# ML estimates

MgZnO (Mg fraction 0.25)–GaN heterointerface on a (0001) In0.25Ga0.75N substrate | ML-HSE06+SOC (remark: this method failed a lab check) | conduction band lineup (second layer measured from the first layer) -0.09 eV
InAlAs (In fraction 0.8125)–GaAsSb (Sb fraction 0.8125) heterointerface on a (110) GaSb substrate | ML-HSE06+SOC (remark: this method failed a lab check) | valence band lineup (first layer measured from the second layer) -0.60 eV
CoTe in P63mc | ML-HSE06, on the structure from r2SCAN+rVV10 | electronic contribution to the relative permittivity at the HSE06 level 9.3
trigonal Br4 Cl11 Hg1 K1 Tl12 in P3, No. 143 | ML-HSE06 | estimated bandgap 2.92 eV
tetragonal copper gallium sulfide in P-4m2, No. 115 | ML-r2SCAN+rVV10 | direction-averaged phonon thermal conductivity of the isotopically pure crystal at room temperature from the Boltzmann transport equation with r2SCAN 14.7 W m-1 K-1
Mg6Ga2O9 in Pbam | ML-r²SCAN | estimated bandgap 4.27 eV
monoclinic Al4 Co1 Fe2 in C2/m, No. 12, (001) facet | ML-r²SCAN | r²SCAN adsorption energy of H -0.72 eV
monolayer SnSe on Pt3Sn(111) | ML-r2SCAN+rVV10 | ideal work of separation (unrelaxed) 1.59 J/m²